ML-r2SCANh gives As2O5 (P21/c) a static k value of 9.4.
ML-r2SCAN meta-GGA predicts that double perovskite Ca2ScTaO6 has a static k value of 31.0.
ML-r2SCAN meta-GGA gives SrGe2O5 (Cmce) a static k value of 16.1.
ML-DFT-LDA predicts that NaWO2(AsO4) (Pna21) has a static k value of 15.2.
ML-r2SCAN+U and HSE06 gives MgMn8B7F39 (C2/c) a static k value of 5.69.
ML-r2SCAN and HSE06 predicts that NaCu(SO4)F (P3m1) has a static k value of 7.7.
ML-HSEsol predicts that Ba2SbCl (R-3m) has a static k value of 14.6.
ML-r2SCAN meta-GGA predicts that Li5(CN2)2(N3) (I4/mmm) has a static k value of 6.46.
ML-r2SCAN meta-GGA gives YSnF7 (P21/c) a static k value of 6.37.
ML-r2SCAN+U and HSE06 predicts that CuB2O4 (Imma) has a static k value of 7.3.
ML-r2SCAN and r2SCAN+rVV10 predicts that AgZnPS4 (I-4) has a static k value of 8.3.
ML-r2SCANh gives TlAlS2 (C2/c) a static k value of 24.2.